Surrogate-model predictions

1. hafnon (hafnium silicate), phosphorus-yttrium pair (P_Hf–Y_Hf): estimated HSE06 Eb (P_Hf (q = +1) + Y_Hf (q = -1) → (P_Hf-Y_Hf) (q = 0), energy released on pairing) 0.52 eV
2. α-calcium fluoride, sodium-potassium pair (Na_Ca–K_i): ML-estimated HSE06 (remark: shallow levels aren't counted) transition level ε(1+/0) measured from the VBM 0.78 eV
3. diamond cubic Si (Fd-3m), Au on Si's site next to Zn on Si's site: surrogate HSE06 Eb (Fermi level at the valence band maximum, energy released on pairing) 1.62 eV
4. hexagonal La2O3 (P-3m1), F on O's site next to interstitial Cu: surrogate HSE06 (remark: shallow levels aren't counted) transition level ε(3+/2+) measured from the VBM 1.76 eV
5. bixbyite indium oxide (#206), potassium-potassium pair (K_In–K_In): ML-predicted HSE06 (remark: shallow levels aren't counted) transition level ε(0/2-) measured from the VBM 1.46 eV
6. cubic scandium oxide, barium-iron pair (Ba_Sc–Fe_i): ML-predicted HSE06 (remark: shallow levels aren't counted) transition level ε(0/1-) measured from the VBM 4.32 eV
7. InGaZnO4 (P2/m), defect pair of B substituting for Zn and Be substituting for Zn, alloy with ordered site occupancy: estimated HSE06 Eb (neutral defects, energy released on pairing) 0.12 eV
8. rutile (titanium dioxide), arsenic-vacancy pair (As_Ti–V_Ti): surrogate HSE06 Eb (As_Ti (q = +1) + V_Ti (q = 0) → (As_Ti-V_Ti) (q = +1), energy released on pairing) 0.26 eV